Learned estimates of DFT results for materials that may not exist.

Crystal; Method; Remark; Result
interface of In0.125Al0.5625Ga0.3125N with In0.3125Ga0.6875N on a (0001) GaN substrate; ML-HSE06 with spin–orbit coupling; this method failed a lab check; conduction band offset of In0.3125Ga0.6875N with respect to In0.125Al0.5625Ga0.3125N -1.07 eV
Al0.75Ga0.25As0.1875P0.8125/AlSb0.5P0.5 on GaAs0.1875P0.8125(110); ML-HSE06 with spin–orbit coupling; this method failed a lab check; conduction band offset of AlSb0.5P0.5 with respect to Al0.75Ga0.25As0.1875P0.8125 -0.37 eV
In0.1875Ga0.8125Sb/In0.625Al0.3125Ga0.0625As0.75P0.25 on In0.125Ga0.875As(001); ML-HSE06 with spin–orbit coupling; this method failed a lab check; conduction band offset of In0.625Al0.3125Ga0.0625As0.75P0.25 with respect to In0.1875Ga0.8125Sb -0.16 eV
interface of Al0.625Ga0.375As with InP on a (001) InP substrate; ML-HSE06 with spin–orbit coupling; this method failed a lab check; conduction band offset of InP with respect to Al0.625Ga0.375As -0.44 eV
interface of In0.5Al0.1875Ga0.3125P with GaAs0.625P0.375 on a (001) GaAs substrate; ML-HSE06 with spin–orbit coupling; this method failed a lab check; conduction band offset of GaAs0.625P0.375 with respect to In0.5Al0.1875Ga0.3125P -0.07 eV
interface of Zn0.3125Cd0.6875Te with CdTe on a (001) CdTe substrate; ML-HSE06 with spin–orbit coupling; this method failed a lab check; conduction band offset of CdTe with respect to Zn0.3125Cd0.6875Te -0.09 eV
interface of InAs with In0.0625Ga0.9375Sb on a (001) InP substrate; ML-HSE06 with spin–orbit coupling; this method failed a lab check; conduction band offset of In0.0625Ga0.9375Sb with respect to InAs 0.98 eV
interface of Si0.0625Ge0.84375Sn0.09375 with Hg0.125Zn0.5625Cd0.1875Mg0.125Se on a (001) Si substrate; ML-HSE06 with spin–orbit coupling; this method failed a lab check; conduction band offset of Hg0.125Zn0.5625Cd0.1875Mg0.125Se with respect to Si0.0625Ge0.84375Sn0.09375 -0.24 eV
interface of Si with Zn0.8125Cd0.1875Se on a (001) Si0.25Ge0.75 substrate; ML-HSE06 with spin–orbit coupling; this method failed a lab check; conduction band offset of Zn0.8125Cd0.1875Se with respect to Si 0.44 eV
interface of InP with AlAs0.625Sb0.375 on a (001) AlP substrate; ML-HSE06 with spin–orbit coupling; this method failed a lab check; conduction band offset of AlAs0.625Sb0.375 with respect to InP -0.04 eV
interface of In0.125Ga0.875As0.9375P0.0625 with Cd0.125Mg0.875Se on a (001) In0.0625Al0.9375As substrate; ML-HSE06 with spin–orbit coupling; this method failed a lab check; conduction band offset of Cd0.125Mg0.875Se with respect to In0.125Ga0.875As0.9375P0.0625 0.44 eV
interface of In0.4375Ga0.5625As0.4375Sb0.5625 with In0.0625Al0.9375As0.25Sb0.75 on a (001) AlSb substrate; ML-HSE06 with spin–orbit coupling; this method failed a lab check; conduction band offset of In0.0625Al0.9375As0.25Sb0.75 with respect to In0.4375Ga0.5625As0.4375Sb0.5625 0.87 eV
interface of In0.125Al0.1875Ga0.6875As with In0.5625Ga0.4375P on a (110) Ge substrate; ML-HSE06 with spin–orbit coupling; this method failed a lab check; conduction band offset of In0.5625Ga0.4375P with respect to In0.125Al0.1875Ga0.6875As 0.05 eV
interface of AlSb with Al0.5Ga0.5As0.125Sb0.875 on a (001) Al0.1875Ga0.8125Sb substrate; ML-HSE06 with spin–orbit coupling; this method failed a lab check; conduction band offset of Al0.5Ga0.5As0.125Sb0.875 with respect to AlSb -0.15 eV
In0.5625Ga0.4375As/In0.1875Al0.8125P on ZnSe(001); ML-HSE06 with spin–orbit coupling; this method failed a lab check; conduction band offset of In0.1875Al0.8125P with respect to In0.5625Ga0.4375As 0.31 eV
interface of Zn0.0625Cd0.9375Te with Hg0.5Zn0.0625Cd0.4375Te on a (110) CdTe substrate; ML-HSE06 with spin–orbit coupling; this method failed a lab check; conduction band offset of Hg0.5Zn0.0625Cd0.4375Te with respect to Zn0.0625Cd0.9375Te -0.60 eV
GaAs0.375Sb0.625/In0.1875Al0.8125As on GaAs(110); ML-HSE06 with spin–orbit coupling; this method failed a lab check; conduction band offset of In0.1875Al0.8125As with respect to GaAs0.375Sb0.625 0.05 eV
interface of In0.125Ga0.875Sb with InAs on a (110) InAs substrate; ML-HSE06 with spin–orbit coupling; this method failed a lab check; conduction band offset of InAs with respect to In0.125Ga0.875Sb -0.89 eV
interface of Zn0.9375Mg0.0625Te with Zn0.75Cd0.25Te on a (001) MgSe substrate; ML-HSE06 with spin–orbit coupling; this method failed a lab check; conduction band offset of Zn0.75Cd0.25Te with respect to Zn0.9375Mg0.0625Te -0.20 eV
interface of Al0.0625Ga0.9375As0.5625Sb0.4375 with AlSb on a (110) GaSb substrate; ML-HSE06 with spin–orbit coupling; this method failed a lab check; conduction band offset of AlSb with respect to Al0.0625Ga0.9375As0.5625Sb0.4375 1.04 eV
interface of In0.75Ga0.25As0.75Sb0.25 with Al0.125Ga0.875Sb on a (001) GaSb substrate; ML-HSE06 with spin–orbit coupling; this method failed a lab check; conduction band offset of Al0.125Ga0.875Sb with respect to In0.75Ga0.25As0.75Sb0.25 0.88 eV
interface of Hg0.5Zn0.5S with In0.8125Al0.1875As0.375P0.625 on a (001) GaAs substrate; ML-HSE06 with spin–orbit coupling; this method failed a lab check; conduction band offset of In0.8125Al0.1875As0.375P0.625 with respect to Hg0.5Zn0.5S 0.65 eV
interface of Zn0.875Mg0.125Se with GaSb on a (001) In0.25Ga0.75As substrate; ML-HSE06 with spin–orbit coupling; this method failed a lab check; conduction band offset of GaSb with respect to Zn0.875Mg0.125Se 0.17 eV
interface of Hg0.1875Mg0.8125S with Al0.25Ga0.75As on a (001) Zn0.875Cd0.125Se substrate; ML-HSE06 with spin–orbit coupling; this method failed a lab check; conduction band offset of Al0.25Ga0.75As with respect to Hg0.1875Mg0.8125S 0.25 eV